Task: estimate the ML-r2SCAN result for a neutral Cu vacancy in FeNi4CuIn2 in I4/mmm (Cu-rich).
Answer: energy of formation 0.83 eV

Task: estimate the ML-r2SCAN result for a neutral phosphorus vacancy (VP) in Cr5ScP3 in P2_1/m, monoclinic (phosphorus chemical potential at its upper limit).
Answer: energy of formation 3.55 eV

Task: estimate the ML-r2SCAN result for a neutral oxygen vacancy (VO) in OsBiLa2O6 in P2_1/c, monoclinic (oxygen chemical potential at its upper limit).
Answer: energy of formation 3.99 eV

Q: What does ML-r2SCAN give for a neutral silicon vacancy (VSi) in Ni16Nb6Si7 in Fm-3m, cubic (silicon chemical potential at its upper limit)?
A: The energy of formation is 3.37 eV.